Machine-learning estimates, not calculations

Q: What does surrogate r2SCAN+rVV10 give for PtSi(011) (MnP type) covered by Mo(110) (remark: this method has passed no lab check, and failed one on pairs that react)?
A: The work of separation is 3.83 J/m².

Task: estimate the surrogate r2SCAN+rVV10 result for the cubic ZnGa2O4(111)/rhombohedral Ba2BiSbO6(0001) interface.
Answer: work of separation 2.48 J/m²

Q: What does surrogate r2SCAN+rVV10 give for the cubic CoSi2(111)/monoclinic LaVO4(001) interface (remark: this method failed a lab check: work of separation)?
A: The work of separation is 1.01 J/m².

Q: What does surrogate r2SCAN+rVV10 give for the rhombohedral Sb(0001)/W(111) [Im-3m] interface?
A: The work of separation is 2.89 J/m².

Task: estimate the surrogate r2SCAN+rVV10 result for Pm-3m Mg3NF3(100) on P4/nmm LaOCl(001).
Answer: work of separation 0.53 J/m²

Q: What does surrogate r2SCAN+rVV10 give for TaC(001) (rock salt type) covered by Zn(0001) (remark: this method has passed no lab check, and failed one on pairs that react)?
A: The work of separation is 1.44 J/m².

Q: What does surrogate r2SCAN+rVV10 give for Fm-3m Co(110) on P6/mmm MgB2(10-11)?
A: The work of separation is 3.24 J/m².

Task: estimate the surrogate r2SCAN+rVV10 result for the cubic NdSb(100)/tetragonal V3S(110) interface.
Answer: work of separation 1.81 J/m²

Q: What does surrogate r2SCAN+rVV10 give for Ni2Si(101) (Co2Si type) covered by Fe(110) (remark: this method has passed no lab check, and failed one on pairs that react)?
A: The work of separation is 4.6 J/m².

Task: estimate the surrogate r2SCAN+rVV10 result for P63/mmc Mg(0001) on P63/mmc Zr(10-11).
Answer: work of separation 2.19 J/m²

Task: estimate the surrogate r2SCAN+rVV10 result for the tetragonal WSi2(001)/orthorhombic CaSO4(001) interface (remark: this method failed a lab check: work of separation).
Answer: work of separation 0.4 J/m²

Task: estimate the surrogate r2SCAN+rVV10 result for the TiSi2(010) [Cmcm]/monoclinic Nb2Se(001) interface.
Answer: work of separation 2.48 J/m²